Estimated by a model fitted to DFT

[ML-r2SCAN+rVV10] InSe(0001) (P-6m2) with a W(100) (Pm-3n) overlayer (remark: this method failed a lab check: work of separation): W_sep = 1.96 J/m2
[ML-r2SCAN+rVV10] V8N(100) (P4_2/mnm) with an Al(100) (Fm-3m) overlayer: W_sep = 4.03 J/m2
[ML-r2SCAN+rVV10] R-3m B13C2(01-12) on Pnma NaMgF3(001) (remark: this method failed a lab check: work of separation): W_sep = 1.63 J/m2
[ML-r2SCAN+rVV10] FeSe2(010) (Pnnm) with a SiO2(100) (I-42d) overlayer: W_sep = 1.6 J/m2
[ML-r2SCAN+rVV10] LaS(100) (Fm-3m) with a ThSe(100) (Fm-3m) overlayer: W_sep = 1.43 J/m2
[ML-r2SCAN+rVV10] P-6m2 ZrTe(10-10) on Pm-3m RuAl(100): W_sep = 2.67 J/m2
[ML-r2SCAN+rVV10] Bi2Se3(0001) (R-3m) with a TaTe2(20-1) (C2/m) overlayer (remark: this method failed a lab check: work of separation): W_sep = 0.27 J/m2
[ML-r2SCAN+rVV10] Ho(10-10) (P6_3/mmc) with a ThNi2(10-10) (P6/mmm) overlayer: W_sep = 3.99 J/m2
[ML-r2SCAN+rVV10] R-3c NdAlO3(11-20) on P21/c Sr2B2O5(101): W_sep = 1.05 J/m2
[ML-r2SCAN+rVV10] Pt(110) (Fm-3m) with a Hf3Al3C5(0001) (P6_3/mmc) overlayer: W_sep = 4.86 J/m2
[ML-r2SCAN+rVV10] Ga(010)/ZrSi(210) stack (remark: this method has passed no lab check, and failed one on pairs that react): W_sep = 2.05 J/m2
[ML-r2SCAN+rVV10] P-3m1 La2O3(01-11) on P21/m PbTi3O7(101): W_sep = 1.18 J/m2
[ML-r2SCAN+rVV10] GeSe(001) (Pnma) with a ZrTe3(10-1) (P2_1/m) overlayer (remark: this method failed a lab check: work of separation): W_sep = 0.53 J/m2
[ML-r2SCAN+rVV10] CoGa(110) (Pm-3m) with a Ta2AlC(0001) (P6_3/mmc) overlayer: W_sep = 4.73 J/m2
[ML-r2SCAN+rVV10] VB2(10-12) (P6/mmm) with a ZrH2(101) (I4/mmm) overlayer: W_sep = 3.35 J/m2
[ML-r2SCAN+rVV10] Ru(0001)/NaF(001) stack (remark: this method failed a lab check: a work of adhesion's change between two substrates): W_sep = 0.46 J/m2
[ML-r2SCAN+rVV10] LiPb(01-12) (R-3m) with a Ni2B(110) (I4/mcm) overlayer: W_sep = 2.44 J/m2
[ML-r2SCAN+rVV10] NaScO2(10-14) (R-3m) with a MgAu(100) (Pm-3m) overlayer (remark: this method failed a lab check: work of separation): W_sep = 1.48 J/m2
[ML-r2SCAN+rVV10] Co2MnSi(110) (Fm-3m) with a TiSb2(112) (I4/mcm) overlayer: W_sep = 2.47 J/m2
[ML-r2SCAN+rVV10] CuAu3(111) (Pm-3m) with a TiSe2(0001) (P-3m1) overlayer: W_sep = 0.87 J/m2
[ML-r2SCAN+rVV10] ScAuSn(110) (F-43m) with a Nb5N6(0001) (P6_3/mcm) overlayer (remark: this method failed a lab check: work of separation): W_sep = 2.1 J/m2
[ML-r2SCAN+rVV10] Ru(0001) on V2C(111) (ζ-Fe2N structure) (remark: this method has passed no lab check, and failed one on pairs that react): W_sep = 4.45 J/m2
[ML-r2SCAN+rVV10] P6/mmm MgB2(0001) on R-3m RbSmO2(10-14) (remark: this method failed a lab check: work of separation): W_sep = 1.33 J/m2
[ML-r2SCAN+rVV10] Y(0001) on Re-ended ReB2(0001) (rhenium diboride structure) (remark: this method has passed no lab check, and failed one on pairs that react): W_sep = 3.48 J/m2
[ML-r2SCAN+rVV10] Cu(001)/Ti-terminated Ti2AlC(0001) stack (remark: this method has passed no lab check, and failed one on pairs that react): W_sep = 4.39 J/m2
[ML-r2SCAN+rVV10] ScNiBi(110) (F-43m) with an AgInS2(101) (I-42d) overlayer: W_sep = 1.54 J/m2
[ML-r2SCAN+rVV10] TiN(001) on C-ended Ti3AlC(001) (antiperovskite structure) (remark: this method has passed no lab check, and failed one on pairs that react): W_sep = 3.04 J/m2
[ML-r2SCAN+rVV10] Na3OCl(100) (Pm-3m) with an IrO2(110) (P4_2/mnm) overlayer (remark: this method failed a lab check: work of separation): W_sep = 1.82 J/m2
[ML-r2SCAN+rVV10] NbIr(100) (P4/mmm) with a Fe3Al2Si4(001) (Cmcm) overlayer: W_sep = 5.14 J/m2
[ML-r2SCAN+rVV10] CuZn(110) on BaO-ended BaZrO3(001) (cubic perovskite structure) (remark: this method failed a lab check: a work of adhesion's change between two substrates): W_sep = 0.81 J/m2
[ML-r2SCAN+rVV10] Bi4Se3(0001) (R-3m) with an Al(100) (Fm-3m) overlayer: W_sep = 0.62 J/m2
[ML-r2SCAN+rVV10] Pm-3n Nb3Ge(110) on Im-3m W(110): W_sep = 4.85 J/m2